# Machine-learning estimates for real and hypothetical materials (not calculations)

ML-r²SCAN+rVV10 run on Ba2PAt (space group R-3m, rhombohedral) finished: hole mass = 4 mₑ
ML-r²SCAN+U run on GeMn2P3O12 (space group P-1, triclinic) finished: hole mass = 6 mₑ
ML-r²SCAN+rVV10 run on C12H9ClN4O3 (space group Cc, monoclinic) finished: hole mass = 9 mₑ
ML-r²SCAN, averaged at 300 K, over all directions run on CdCu2GeSeS3 (space group Cm, monoclinic) finished: direction-averaged hole mass = 0.8 mₑ
ML-r²SCAN+rVV10 run on C28H38Cl2Cu2As2P2PtS2 (space group P-1, triclinic) finished: hole mass = 15 mₑ
ML-r²SCAN+rVV10 run on SrCsSbCl6 (space group P312, trigonal) finished: hole mass = 17 mₑ
ML-r²SCAN run on Sn2Pt2VY (space group Pmn2_1, orthorhombic) finished: hole mass = 1.5 mₑ
ML-r²SCAN run on HfAsO4F (space group P2_1/c, monoclinic) finished: hole mass = 5 mₑ
ML-r²SCAN run on ThCuKS3 (space group Cmcm, orthorhombic) finished: hole mass = 2.2 mₑ
ML-r²SCAN run on GaLi3P2 (space group Cmce, orthorhombic) finished: hole mass = 0.6 mₑ
ML-r²SCAN+rVV10 run on Si10H20CaN2O8Se2 (space group P-1, triclinic) finished: hole mass = 6 mₑ
ML-r²SCAN+rVV10 run on C2H8I2N2Zn (space group Ima2, orthorhombic) finished: hole mass = 2.1 mₑ
ML-r²SCAN run on Ta2AgCl11 (space group Ibam, orthorhombic) finished: hole mass = 7 mₑ
ML-r²SCAN+rVV10 run on C21H13N3O2 (space group P-1, triclinic) finished: hole mass = 7 mₑ
ML-r²SCAN+rVV10 run on Se10H15As5O2 (space group P-1, triclinic) finished: hole mass = 3.0 mₑ
ML-r²SCAN run on UNa2SiO6 (space group P-1, triclinic) finished: hole mass = 5 mₑ
ML-r²SCAN+rVV10 run on SnRbClF2 (space group Cm, monoclinic) finished: hole mass = 2.1 mₑ
ML-r²SCAN+rVV10 run on TaPr3O4Br6 (space group P6_3/m, hexagonal) finished: hole mass = 2.3 mₑ
ML-r²SCAN+U run on Fe4Rb16Se7O7 (space group I-43m, cubic) finished: hole mass = 26 mₑ
ML-r²SCAN+rVV10 run on CoTl2Se2 (space group Immm, orthorhombic) finished: hole mass = 0.9 mₑ
ML-r²SCAN run on ZrBe2Ba2O6 (space group C2/m, monoclinic) finished: hole mass = 2.2 mₑ
ML-r²SCAN run on MgRbBO3 (space group P2_13, cubic) finished: hole mass = 10 mₑ
ML-r²SCAN run on Al2RbF7 (space group P2/m, monoclinic) finished: hole mass = 12 mₑ
ML-r²SCAN+rVV10 run on C11H16Cu3N6OS3 (space group P-1) finished: hole mass = 10 mₑ